Estimated by a model fitted to DFT

{"compound": "orthorhombic Si2N2O", "system": "Re on Si's site next to a vacancy of Si", "method": "estimated HSE06", "remark": "shallow levels aren't counted", "0/-1 thermodynamic level (from VBM) [eV]": 2.29}
{"compound": "diamond (C)", "system": "N on the C sublattice in the first coordination shell of one Be atom in an interstitial position", "method": "estimated HSE06", "defect-pair binding energy for N_C(0) + Be_i(0) → N_C–Be_i(0) [eV]": 2.61}
{"compound": "polar orthorhombic HfO2", "space_group": "Pca21", "system": "W-on-Hf substitution directly beside one Ta atom in place of a host Hf atom", "method": "ML-HSE06", "fixed-charge binding energy for Ta_Hf(0) + W_Hf(-1) → Ta_Hf–W_Hf(-1) [eV]": 0.36}
{"compound": "α-Al2O3", "system": "substitutional Fe on the Al site immediately neighbouring Ba substituting for Al", "method": "surrogate HSE06", "remark": "shallow levels aren't counted", "location of ε(+3/+2) above the valence band edge [eV]": 0.03}
{"compound": "2H-WS2", "space_group": "P63/mmc", "system": "1NN complex of substitutional Al on the W site with In occupying one W site", "method": "ML-estimated HSE06", "binding energy (positive if they attract) (Al_W(-2) + In_W(-2) → Al_W–In_W(-4)) [eV]": -1.52}
{"compound": "zinc-blende GaP", "space_group": "F-43m", "system": "nearest-neighbor pair of substitutional Y on the Ga sublattice and an In_Ga substitution", "method": "surrogate HSE06", "complex binding energy, In_Ga(0) + Y_Ga(0) → In_Ga–Y_Ga(0) [eV]": -0.02}
{"compound": "zinc-blende GaAs", "space_group": "F-43m", "system": "interstitial Li next to interstitial vanadium (V, which isn't a vacancy)", "method": "ML-estimated hybrid DFT (HSE06)", "remark": "shallow levels aren't counted", "ε(1+/0) − E_v [eV]": 1.22}
{"compound": "rock-salt MgO", "system": "Co interstitial [+3]", "method": "surrogate r2SCAN", "long-range migration barrier [eV]": 0.94}
{"compound": "HfZrO4", "space_group": "Pc", "system": "N_O substitutional defect in the first coordination shell of Mn occupying one Hf site, an ordered alloy", "method": "estimated HSE06", "remark": "shallow levels aren't counted", "+3/+2 ionization level above the VBM [eV]": 1.5}
{"compound": "zinc-blende CdTe", "system": "single F atom replacing Te in the first coordination shell of Li at an interstitial site", "method": "ML-predicted HSE06", "binding energy associated with F_Te(+1) + Li_i(+1) → F_Te–Li_i(+2) [eV]": -0.09}
{"compound": "quartz-type GeO2", "system": "B in interstitial configuration in charge state +1", "method": "ML-HSE06", "diffusion barrier [eV]": 1.31}
{"compound": "monoclinic ZrO2", "system": "complex of the Ca_Zr substitutional defect and Sb substituting for Zr at nearest-neighbour separation", "method": "estimated HSE06", "remark": "shallow levels aren't counted", "transition level below conduction band (+1/-1) [eV]": 4.07}
{"compound": "LaAlO3", "space_group": "R-3c", "system": "Re(i) [+3], rhombohedral", "method": "surrogate r2SCAN", "hopping barrier for long-range diffusion [eV]": 2.24}
{"compound": "ZrSiO4", "system": "0 state of Zn(i), zircon-type", "method": "ML-r2SCAN", "migration barrier [eV]": 0.34}
{"compound": "Ga2O3", "system": "vacancy-mediated Sr_Ga (V_Ga partner) in charge state -4, β-phase", "method": "ML-estimated r2SCAN", "activation energy for migration [eV]": 2.38}
{"compound": "bixbyite In2O3", "system": "Fe_In-Mg_In complex", "method": "estimated HSE06", "equilibrium binding energy at mid-gap [eV]": 0.02}
{"compound": "bulk hexagonal BN", "system": "Cu_B-O_N complex", "method": "ML-predicted HSE06", "remark": "shallow levels aren't counted", "+1/0 ionization level above the VBM [eV]": 0.28}
{"compound": "hexagonal GaN", "system": "nearest-neighbour configuration of Se on the N sublattice and an extra F atom between lattice sites", "method": "estimated HSE06", "complex binding energy, Se_N(+1) + F_i(+1) → Se_N–F_i(+2) [eV]": -0.33}
{"compound": "cassiterite (SnO2)", "system": "La at a site normally held by Sn and Nb substituting for Sn side by side", "method": "estimated HSE06", "remark": "shallow levels aren't counted", "ε(+2/+1) referenced to the valence band edge [eV]": 0.03}
{"compound": "SiGe, ordered as zinc blende (the real alloy is random)", "system": "complex of a single Li interstitial and Sb occupying one Si site at nearest-neighbour separation", "method": "ML-estimated HSE06", "energy lowering upon pairing, Sb_Si(+1) + Li_i(+1) + 2 e⁻ → Sb_Si–Li_i(0) [eV]": 0.11}
{"compound": "zinc-blende SiC", "system": "Br_C-Ge_Si pair", "method": "surrogate HSE06", "remark": "shallow levels aren't counted", "+3/+2 level below the conduction band minimum [eV]": 0.85}
{"compound": "bixbyite Y2O3", "system": "Li_Y-Fe_i pair", "method": "ML-estimated HSE06", "binding energy with pair and constituents neutral [eV]": 5.81}
{"compound": "wurtzite AlN", "system": "first-neighbour pair formed by substitutional Ga on the N site and one H atom in an interstitial position", "method": "ML-HSE06", "remark": "shallow levels aren't counted", "transition level above valence band (0/-1) [eV]": 3.62}
{"compound": "α-quartz SiO2", "system": "V_O-Fe_i pair", "method": "estimated HSE06", "binding energy associated with v_O(+1) + Fe_i(+1) → v_O–Fe_i(+2) [eV]": 1.05}
{"compound": "TiO2", "space_group": "P42/mnm", "system": "interstitial Cr diffusion, rutile, charge +2", "method": "ML-predicted r2SCAN", "migration energy [eV]": 1.42}
{"compound": "silicon", "system": "Be_Si-Ni_i complex", "method": "ML-HSE06", "remark": "shallow levels aren't counted", "CBM-referenced depth of ε(0/-1) [eV]": 1.06}
{"compound": "zinc-blende InP", "system": "carbon substituting for indium beside an arsenic atom occupying an indium site", "method": "ML-predicted HSE06", "E_B (neutral) [eV]": 0.65}
{"compound": "wurtzite BeO", "space_group": "P63mc", "system": "pair made of a vanadium interstitial defect and Si substituting for Be", "method": "estimated HSE06", "binding energy E_b (Si_Be•• + vanadium_i• ⇌ (Si_Be-vanadium_i)•••, positive = bound) [eV]": -1.1}
{"compound": "InGaZnO4", "space_group": "P2/m", "system": "Lu on Zn's site next to Sn on Ga's site, an ordered alloy", "method": "surrogate HSE06", "binding energy for E_F pinned at the valence band's top [eV]": -0.3}
{"compound": "CaF2", "space_group": "Fm-3m", "system": "0 state of S_F with a neighbouring V_F, fluorite-type", "method": "surrogate r2SCAN", "migration enthalpy [eV]": 1.52}
{"compound": "wurtzite ZnO", "system": "single N interstitial directly beside one Zn atom in an interstitial position", "method": "ML-estimated HSE06", "binding energy (positive if they attract) (Fermi level at the conduction band's bottom) [eV]": 2.08}
{"compound": "zinc-blende GaSb", "system": "S at a site normally held by Sb and S occupying one Sb site side by side", "method": "surrogate HSE06", "neutral binding energy [eV]": 0.57}